crystal & space group & case & theory & remark & result \\
\hline
Ca$_{2}$BeSiO$_{6}$ & P4$_{1}$22, no. 91 & (112) surface & ML-r2SCAN & - & ionization energy 5.30 eV \\
amorphous Ge$_{27}$Se$_{48}$S$_{25}$ (at.%) & - & - & an ML model of a learned potential & - & density 3.36 g/cm³ \\
rhombohedral BaTiO$_{3}$(11$\bar{2}$0) covered by LaLuO$_{3}$(100), fit 2 & - & - & ML-r2SCAN+rVV10 with HSE06 band edges & - & valence offset (film less substrate) 0.07 eV \\
Cu$_{2}$As on an AlAs(001) substrate & - & - & ML-r2SCAN with HSE06 band edges & this method failed a lab check & electron barrier 1.01 eV \\
crystalline V3HfN4 on amorphous HfO2 with 2 O/nm² between them & - & - & ML-r2SCAN & a learned potential made the glass; this method failed a lab check & effective work function 4.42 eV \\
β-Al0.25In0.25Ga1.5O3/β-Al1.25In0.5Ga0.25O3 on β-Ga2O3(010) & - & - & an ML model of a dielectric-dependent hybrid+SOC & this method failed a lab check & electron barrier from the first layer into the second 0.41 eV \\
4H-SiC–a-BO$_{1.09}$N$_{0.27}$ interface & - & - & ML-r2SCAN with hybrid band edges & a learned potential made the glass; this method failed a lab check & electron barrier 3.52 eV \\
Ba$_{16}$BiP$_{7}$O$_{24}$N$_{8}$ & Cm, no. 8 & - & ML-r2SCAN & - & shear modulus 33.1 GPa \\
Pd2AgSb & Pmma & - & ML-r2SCAN+rVV10 & - & estimated band gap 0.00 eV \\
Si–Ba–Y–O–N glass (29.4 at.% Si, 8.4 at.% Ba, 2.4 at.% Y, 37.7 at.% O and 22.1 at.% N) & - & - & ML-r2SCAN with HSE06's shift & a learned potential made the glass; this method failed a lab check & estimated Tauc gap 4.87 eV \\
CaMgPdGa & P$\bar{1}$, no. 2 & - & ML-r2SCAN+rVV10 & - & estimated band gap 0.00 eV \\
ScAlSiO$_{5}$ & P2$_{1}$/c, no. 14 & - & ML-r2SCAN+rVV10 & - & hole mass 3.7 m_e \\
Ti2GaSi & P21/m & - & ML-r2SCAN, quasi-harmonic to first order & - & mean linear thermal expansion at 300 K by r2SCAN 9.0 10⁻⁶/K \\
amorphous W$_{65}$Mo$_{26}$Co$_{9}$ (at.%) & - & - & ML-r2SCAN & a learned potential made the glass & density 15.75 g/cm³ \\
LaDy$_{3}$S$_{6}$ & P2$_{1}$/m, no. 11 & - & ML-r2SCAN & - & electronic permittivity by r2SCAN 6.29 \\
Au$_{4}$RhB$_{4}$ & P$\bar{4}$m2, no. 115 & - & ML-r2SCAN & - & estimated band gap 0.00 eV \\
Mn$_{4}$Fe$_{2}$Si$_{3}$S$_{12}$ & P$\bar{3}$, no. 147 & (0001) surface & ML-r2SCAN & - & surface energy 0.31 J/m2 \\
AlAsS3 & Cm & - & ML-rev-vdW-DF2 & - & energy of formation -0.59 eV/atom \\
amorphous Si$_{0.7}$Ta$_{0.16}$Al$_{0.14}$O$_{1.047}$N$_{0.642}$ & - & - & ML-r2SCAN & a learned potential made the glass & formation energy -2.13 eV/atom \\
Tl(0001) on Ta2O5(100) (B-type pentoxide structure) & - & - & ML-r2SCAN+rVV10 with HSE06 band edges & - & electron barrier 0.36 eV \\
Ra6Th3Mg2SO17 & I-42m & - & ML-r2SCAN0 & without LO-TO splitting & top optical phonon 834 cm-1 \\
Gd7Zr16Mn & I4/mmm & - & ML-r2SCAN+D4 & - & shear modulus 31.1 GPa \\
Sc$_{2}$WO$_{6}$ & P4$_{2}$/mnm, no. 136 & Ho atom occupying a Sc lattice site (Ho$_\text{Sc}$), in the growth that favours it most & ML-r2SCAN with HSE06 band edges & further charges may be stable & formation energy with Fermi level in mid gap 0.55 eV \\
CuRb₄KO₂Se & P4/mmm, #123 & - & ML-r2SCAN+rVV10 & - & energy of formation -1.20 eV/atom \\